Surrogate-model predictions

[ML-estimated HSE06] hexagonal GaN, N–Be defect pair (N_i–Be_i): complex binding energy for (Be_i-N_i)²⁺ from Be_i²⁺ + N_i⁰ (positive means attraction) = 1.01 eV
[ML-HSE06] tetragonal SrTiO3 in I4/mcm, Be on Ti's site next to N on O's site: complex binding energy for (Be_Ti-N_O)³⁻ from Be_Ti²⁻ + N_O⁻ (positive means attraction) = -0.29 eV
[ML-predicted HSE06] cubic BAs in F-43m, Ti on B's site next to interstitial N: complex binding energy for Fermi energy at mid-gap (positive means attraction) = 1.26 eV
[surrogate HSE06] wurtzite ZnO in P63mc, Cu–Br defect pair (Cu_i–Br_O): complex binding energy for (Br_O-Cu_i)²⁺ from Br_O⁺ + Cu_i⁺ (positive means attraction) = -0.38 eV
[ML-predicted HSE06] baddeleyite-type HfO2, Na–La defect pair (Na_i–La_Hf): complex binding energy for (La_Hf-Na_i)²⁻ from La_Hf⁻ + Na_i⁻ (positive means attraction) = 0.12 eV
[surrogate HSE06] monoclinic ZrO2, N–Ga defect pair (N_i–Ga_Zr): complex binding energy for Fermi energy at mid-gap (positive means attraction) = 0.97 eV
[ML-HSE06] monoclinic ZnGaInO4 in P2/m, vacancy–Re defect pair (v_Zn–Re_In), long-range-ordered alloy: complex binding energy for neutral pair from neutral constituents (positive means attraction) = 4.31 eV
[ML-predicted HSE06] zincblende GaAs in F-43m, Cu–Ag defect pair (Cu_i–Ag_Ga): complex binding energy for Fermi energy at the conduction band edge (positive means attraction) = 0.89 eV
[surrogate HSE06] rocksalt MgO, Cu–Al defect pair (Cu_i–Al_Mg): complex binding energy for (Al_Mg-Cu_i)²⁺ from Al_Mg⁺ + Cu_i⁺ (positive means attraction) = -0.2 eV
[ML-HSE06] diamond-cubic Ge, Te–In defect pair (Te_Ge–In_Ge): complex binding energy for neutral pair from neutral constituents (positive means attraction) = 1.63 eV
[ML-HSE06] tetragonal rutile SnO2, K–Te defect pair (K_i–Te_O): complex binding energy for (Te_O-K_i)⁵⁺ from Te_O⁴⁺ + K_i⁺ (positive means attraction) = -0.85 eV
[estimated HSE06] rutile TiO2 in P42/mnm, Mo on Ti's site next to Zn on Ti's site: complex binding energy for Fermi energy at mid-gap (positive means attraction) = 0.41 eV
[estimated HSE06] hexagonal BN, Cd–B defect pair (Cd_B–B_N): complex binding energy for (B_N-Cd_B)⁰ from B_N⁰ + Cd_B⁰ (positive means attraction) = 2.74 eV
[ML-HSE06] wurtzite BeO in P63mc, C–B defect pair (C_O–B_Be): complex binding energy for neutral pair from neutral constituents (positive means attraction) = 6.41 eV
[ML-predicted HSE06] cubic Sc2O3, N–Zr defect pair (N_i–Zr_Sc): complex binding energy for (Zr_Sc-N_i)²⁺ from Zr_Sc⁺ + N_i⁺ (positive means attraction) = -0.14 eV
[ML-HSE06] alpha-quartz SiO2 in P3221, vacancy of O next to interstitial Na: complex binding energy for (v_O-Na_i)⁺ from v_O⁰ + Na_i⁺ (positive means attraction) = -0.02 eV
[surrogate HSE06] C in Fd-3m, Mg on C's site next to Zr on C's site: complex binding energy for neutral pair from neutral constituents (positive means attraction) = 5.12 eV
[surrogate HSE06] β-Si3N4, K–Mg defect pair (K_i–Mg_Si): complex binding energy for (Mg_Si-K_i)⁺ from Mg_Si⁰ + K_i⁺ (positive means attraction) = 0.84 eV
[surrogate HSE06] β-Ga2O3 in C2/m, Fe–Cu defect pair (Fe_Ga–Cu_Ga): complex binding energy for neutral pair from neutral constituents (positive means attraction) = 0.22 eV
[ML-HSE06] diamond cubic Si, F–Bi defect pair (F_Si–Bi_Si): complex binding energy for (Bi_Si-F_Si)⁰ from Bi_Si⁺ + F_Si⁻ (positive means attraction) = 1.86 eV
[surrogate HSE06] c-In2O3, F–Fe defect pair (F_i–Fe_In): complex binding energy for (Fe_In-F_i)⁻ from Fe_In⁰ + F_i⁻ (positive means attraction) = 0.02 eV
[ML-predicted HSE06] fluorite CaF2, N–Ti defect pair (N_i–Ti_Ca): complex binding energy for Fermi energy at mid-gap (positive means attraction) = 1.9 eV
[estimated HSE06] α-Al2O3 in R-3c, Be on Al's site next to Zn on Al's site: complex binding energy for Fermi energy at the valence band edge (positive means attraction) = -0.23 eV
[estimated HSE06] 2H-WS2, Nb–Hf defect pair (Nb_W–Hf_W): complex binding energy for (Hf_W-Nb_W)²⁻ from Hf_W⁻ + Nb_W⁻ (positive means attraction) = -0.53 eV
[estimated HSE06] wurtzite AlN in P63mc, Na–As defect pair (Na_i–As_N): complex binding energy for Fermi energy at the valence band edge (positive means attraction) = -0.92 eV
[ML-predicted HSE06] 3C-SiC, vanadium atom occupying a C lattice site complexed with a Be atom occupying a Si lattice site: complex binding energy for neutral pair from neutral constituents (positive means attraction) = 4.07 eV
[ML-predicted HSE06] monoclinic ZrHfO4 in Pc, Na–F defect pair (Na_i–F_i), long-range-ordered alloy: complex binding energy for (F_i-Na_i)²⁻ from F_i⁻ + Na_i⁻ (positive means attraction) = 0.39 eV
[ML-HSE06] molybdenite (MoS2) in P63/mmc, interstitial vanadium complexed with a B atom occupying a Mo lattice site: complex binding energy for Fermi energy at the conduction band edge (positive means attraction) = 2.28 eV
[surrogate HSE06] tetragonal HfSiO4 in I41/amd, H–Ga defect pair (H_i–Ga_Si): complex binding energy for neutral pair from neutral constituents (positive means attraction) = 6.18 eV
[ML-HSE06] zincblende GaSb in F-43m, Mg–Lu defect pair (Mg_Ga–Lu_Ga): complex binding energy for neutral pair from neutral constituents (positive means attraction) = 0 eV
[ML-predicted HSE06] rutile GeO2, N–Ag defect pair (N_O–Ag_Ge): complex binding energy for neutral pair from neutral constituents (positive means attraction) = 1.52 eV